CaGeS2 (space group P21/m) was studied in ML-r2SCAN+rVV10, where its hole mass equals 0.37 mₑ.
Within ML-r2SCAN+U, HfVCr2PO11 (space group P-1) is found to have a hole mass of 8.9 mₑ.
Within ML-r2SCAN+rVV10, Ca3BeSnI7 (space group P-421m) is found to have a hole mass of 1.13 mₑ.
Within ML-r2SCAN+rVV10, CsRb5H6 (space group C2/m) is found to have a hole mass of 1.10 mₑ.
Within ML-r2SCAN, Gd2Ge2O7 (space group C2/m) is found to have a hole mass of 3.5 mₑ.
Within ML-r2SCAN+rVV10, C14H16F2N2O6 (space group P-1) is found to have a hole mass of 9.5 mₑ.
SrLaAsSe (space group R3m) was studied in ML-r2SCAN, where its hole mass equals 0.79 mₑ.
Ge6H14S2Bi (space group P-1) was studied in ML-r2SCAN+rVV10, where its hole mass equals 1.60 mₑ.
SnSb2O7 (space group Cmmm) was studied in ML-r2SCAN+rVV10, where its hole mass equals 2.17 mₑ.
Within ML-r2SCAN, Mg3(GaO3)F3 (space group P63/m) is found to have a hole mass of 7.0 mₑ.
Within ML-r2SCAN, Al16C8TeS7 (space group I-4) is found to have a hole mass of 1.41 mₑ.
Within ML-r2SCAN+rVV10, Ga3BO8 (space group Pm) is found to have a hole mass of 4.0 mₑ.